Neural-network predictions for materials that may not exist (not calculations)

an ML model of a learned potential run on amorphous Sr79Sb15Ti6 oxide finished: density = 4.35 g/cm³
an ML model of a learned potential run on amorphous SiO2-SrO-La2O3 (molar ratio 49.7:44.4:5.8) finished: density = 3.85 g/cm³
an ML model of a learned potential run on amorphous Si61Mo28Sr11 oxynitride with 23% N finished: density = 3.39 g/cm³
an ML model of a learned potential run on amorphous Te41As28Sb13Ga10Se8 finished: density = 5.38 g/cm³
an ML model of a learned potential run on amorphous SrO-Al2O3-SiO2 (molar ratio 51.2:25:23.8) finished: density = 3.49 g/cm³
an ML model of a learned potential run on amorphous Y2O3-TeO2-Al2O3 (molar ratio 29.8:47.3:22.9) finished: density = 4.56 g/cm³
an ML model of a learned potential run on amorphous S61Sb24Ge15 finished: density = 3.49 g/cm³
an ML model of a learned potential run on amorphous Si0.65Al0.25La0.1O1.13N0.46 finished: density = 3.14 g/cm³
an ML model of a learned potential run on amorphous Te39S27Ge17Si17 finished: density = 3.76 g/cm³
an ML model of a learned potential run on amorphous Se38Ge27Te25Si10 finished: density = 4.38 g/cm³
an ML model of a learned potential run on amorphous Sb96Y4 oxide finished: density = 4.41 g/cm³
an ML model of a learned potential run on amorphous As oxynitride with 29% N finished: density = 3.96 g/cm³
an ML model of a learned potential run on amorphous Si0.55Sc0.38Ti0.07O1.32N0.33 finished: density = 3.03 g/cm³
an ML model of a learned potential run on amorphous Ga0.8Al0.2O1.02N0.32 finished: density = 4.13 g/cm³
an ML model of a learned potential run on amorphous Se31Ga28S19Sb15Ge7 finished: density = 4.60 g/cm³
an ML model of a learned potential run on amorphous Te40Se37Si16As7 finished: density = 4.34 g/cm³
an ML model of a learned potential run on amorphous Se62Ga25Te13 finished: density = 4.67 g/cm³
an ML model of a learned potential run on amorphous Ge61Si32Sb7 finished: density = 4.56 g/cm³
an ML model of a learned potential run on amorphous S56Te27As10Ga7 finished: density = 3.79 g/cm³
an ML model of a learned potential run on amorphous Sb72Ge10Si10Ga8 finished: density = 5.40 g/cm³
an ML model of a learned potential run on amorphous As94Sr6 oxide finished: density = 3.63 g/cm³
an ML model of a learned potential run on amorphous GeON0.67 finished: density = 3.89 g/cm³
an ML model of a learned potential run on amorphous As54Ta46 oxide finished: density = 5.06 g/cm³
an ML model of a learned potential run on amorphous Si0.74Y0.22La0.04O1.18N0.46 finished: density = 3.38 g/cm³
an ML model of a learned potential run on amorphous Ge42Ga15S43 finished: density = 3.82 g/cm³
an ML model of a learned potential run on amorphous Al51Ta49 oxynitride with 7% N finished: density = 5.53 g/cm³
an ML model of a learned potential run on amorphous Si0.69Ta0.19Al0.12O1.31N0.48 finished: density = 3.65 g/cm³
an ML model of a learned potential run on amorphous La2O3-SiO2-Al2O3 (molar ratio 30:57.1:12.9) finished: density = 4.31 g/cm³
an ML model of a learned potential run on amorphous SiO2-Al2O3-Sc2O3 (molar ratio 74.2:18.9:6.9) finished: density = 2.48 g/cm³
an ML model of a learned potential run on amorphous Ga11Te89 finished: density = 5.67 g/cm³
an ML model of a learned potential run on amorphous TiO2-SiO2 (molar ratio 58:42) finished: density = 3.15 g/cm³
an ML model of a learned potential run on amorphous Si31S28Ge16Ga13Te12 finished: density = 3.59 g/cm³